Task: estimate the ML-r²SCAN result for Sr3Cu2In4 in C2/m.
Answer: resistivity times mean free path 24.6 ×10⁻¹⁶ Ω m²